Surrogate-model predictions for real and hypothetical materials:

[ML-r2SCAN+rVV10 with HSE06 band edges] Ge2SeS (space group Pmc21), N on S's site, in the growth that favours it most (remark: further charges may be stable): formation energy with Fermi level in mid gap = 1.8 eV
[ML-hybrid DFT (HSE06)] a-Ge₁₄S₃₆Sb₅₀ (remark: a learned potential made the glass): predicted gap without tail states = 1.6 eV
[ML-DFT (r2SCAN)] LaTe on AlGaSb2(110): interface energy = 0.1 J/m²
[ML-r2SCAN on a learned potential's paths] NbTa₄C₅ (space group P6₃/mmc), Cᵢ diffusion, path: the easiest: migration barrier = 1.1 eV
[ML-DFT (r2SCAN)] Hf3Ni on amorphous Al2O3 with 4.5 O/nm² between them (remark: a learned potential made the glass): unrelaxed work of separation = 3.2 J/m²
[ML-DFT (r2SCAN)] Ta14W2Sb (space group I4/mmm): predicted band gap = 0.0 eV
[ML-hybrid DFT (HSE06)] W₄Lu₃Rb₃S₂O₂₄ (space group P2/c): predicted band gap = 5.0 eV
[ML-r2SCAN+D4] GeS (space group Pnma): mean lattice thermal conductivity with one isotope of each element at 300 K by the Boltzmann equation in r2SCAN = 6 W/(m K)
[ML-DFT (r2SCAN)] Cu₉Cr₄Zn₁₂Al₉Sr₆ (space group Cmcm): bulk modulus = 72 GPa
[ML-r2SCAN+rVV10] tetragonal MnGa(001)/rhombohedral RbHoO₂(10-14) junction, fit 3 (remark: this method failed a lab check): work of separation = 1.0 J/m²
[ML-r2SCAN+rVV10] Bi₄Ag₃CoHf₄ (100) (space group P-43m): work function = 3.9 eV
[ML-DFT (r2SCAN)] Sr2ZnSbO6 (space group P21/c), (001) surface: work function = 4.7 eV
[ML-DFT (r2SCAN)] Ti₃Y₈SiO₂₀ (001) (space group Pmm2): ionization energy = 6.1 eV
[ML-HSE06 + spin-orbit coupling] In0.1875Al0.8125N/Mg0.375Cd0.0625Zn0.5625O on GaN(10−10) (remark: this method failed a lab check): hole barrier from the first layer into the second = -0.1 eV
[an ML model of a learned potential] amorphous Si81Al19 oxynitride with 23% N: density = 2.5 g/cm³
[ML-r2SCAN with HSE06 band edges] Cu3PS4 (space group Pmn21), V on Cu's site (remark: further charges may be stable): transition level above valence band (0/-1) = 1.7 eV